Formula & Space group & Case & Method & Remark & Result \\
\hline
trigonal Ca-Mg-Co-Ag compound Ca$_3$Mg$_3$Co$_2$Ag & P$\bar{3}$1m & - & ML-r²SCAN & - & predicted electronic band gap 0.0 eV \\
Ra2SeS & R-3m & (10-17) surface, from the bulk band edges & ML-HSE06 & - & valence band maximum below the vacuum level 4.9 eV \\
monoclinic Hf$_4$Mg$_2$Bi$_4$P$_2$C$_5$ & P2 & - & ML-r²SCAN & - & electrical resistivity at 300 K 19 micro-ohm cm \\
monoclinic Al$_2$V$_2$O$_7$ (aluminum vanadium oxide) & Cm & (010) slab, from the bulk band edges & ML-HSE06 & - & valence band maximum below the vacuum level 6.6 eV \\
ScF$_3$ (110) deposited on Si (100) & - & - & ML-r²SCAN+rVV10 with HSE06 band edges & - & valence band discontinuity ΔE$_v$ (positive if higher in the film) -6.4 eV \\
Be$_{0.8}$Ti$_{0.2}$O$_{1.2}$–Si$_3$Ge interface & - & - & ML-r²SCAN with hybrid band edges & a learned potential made the glass; this method failed a lab check & electron injection barrier 1.4 eV \\
bilayer ScBiTe3 & - & - & ML-r²SCAN+rVV10 & this method failed a lab check & reversible work of separation per unit interface area 0.29 J/m² \\
amorphous Mg51Si23Ti20Al6 oxide & - & - & an ML model of a learned potential & - & mass density 3.1 g/cm^3 \\
amorphous Si91Al9 oxynitride with 24% N & - & - & ML-r²SCAN+rVV10 & a learned potential made the glass & per-atom formation energy -2.4 eV per atom \\
orthorhombic Gd$_3$Dy$_3$Th$_3$Ga$_{11}$Co$_{24}$ & Cmmm & - & ML-r²SCAN & - & plasma frequency ω$_p$ 2.2 eV \\
tetragonal Ca$_2$Ni$_4$NP$_3$ & P$\bar{4}$m2 & - & ML-r²SCAN & - & plasma frequency ω$_p$ 3.7 eV \\
Mg2SeS & P3m1 & - & ML-r²SCAN+rVV10 & - & bulk modulus B 55 GPa \\
Sr2LaAsS5 & Pnma & - & ML-r²SCAN+rVV10 & - & CBM effective mass 0.8 m_0 \\
Ga$_{12}$Ge$_{35}$Si$_{14}$Se$_{39}$ glass (at.%) & - & - & ML-r²SCAN+D3 & a learned potential made the glass & ΔE$_{form}$ -0.2 eV per atom \\
trigonal Pd$_2$Ti$_4$N$_3$ (palladium titanium nitride) & P$\bar{3}$m1 & (21$\bar{3}$2) slab & ML-r²SCAN & - & E$_{vac}$ − E$_F$ 3.5 eV \\
rhombohedral AgHoS$_2$ (silver holmium sulfide) & R$\bar{3}$m & - & ML-r²SCAN & - & heat of formation -1.5 eV per atom \\